Surrogate-model predictions

fluorite CaF2, complex of the Cl interstitial and one H atom in an interstitial position at nearest-neighbour separation
functional: ML-HSE06
remark: shallow levels aren't counted
ε(+2/+1) − E_V: 1.85 eV

bixbyite In2O3, complex of a C atom occupying an In site and substitutional Sr on the In sublattice
functional: ML-predicted HSE06
remark: shallow levels aren't counted
ε(+1/0) − E_V: 0.93 eV

monoclinic HfO2, Lu_Hf-Sn_Hf complex
functional: estimated HSE06
remark: shallow levels aren't counted
location of ε(+1/0) above the valence band edge: 0.24 eV

zinc-blende ZnS (F-43m), substitutional carbon on the sulfur sublattice next to an indium atom occupying a zinc site
functional: ML-predicted HSE06
remark: shallow levels aren't counted
energy of the +1/0 transition above the valence band top: 0.52 eV

β-Si3N4 (P63/m), Ga at a N site paired with Mn replacing a Si atom
functional: ML-estimated HSE06
remark: shallow levels aren't counted
+3/+2 level, VBM-referenced: 0.56 eV

rutile SnO2 (P42/mnm), Na on the Sn sublattice next to one Li atom in place of a host Sn atom
functional: ML-estimated HSE06
remark: shallow levels aren't counted
transition level above valence band (-4/-5): 2.74 eV

wurtzite AlN, Fe_Al-Te_N complex
functional: ML-HSE06
remark: shallow levels aren't counted
energy of the +2/+1 transition above the valence band top: 1.09 eV

diamond, single Au atom replacing C in the first coordination shell of P on the C sublattice
functional: ML-HSE06
remark: shallow levels aren't counted
0/-1 level relative to the VBM: 2.94 eV

wurtzite BeO (P63mc), La_Be-Mg_Be complex
functional: estimated HSE06
remark: shallow levels aren't counted
transition level above valence band (-1/-3): 9.12 eV

sapphire (aluminum oxide), interstitial O complexed with a vanadium interstitial
functional: estimated hybrid DFT (HSE06)
remark: shallow levels aren't counted
trap level Et − Ev (0/+1): 3.68 eV

diamond cubic Si (Fd-3m), interstitial Mn next to interstitial Ni
functional: ML-HSE06
remark: shallow levels aren't counted
+2/+1 charge-state transition energy above the VBM: 0.3 eV

hexagonal La2O3 (P-3m1), Ba_La substitution next to Hf on the La site
functional: surrogate HSE06
remark: shallow levels aren't counted
transition level above valence band (0/-2): 4.97 eV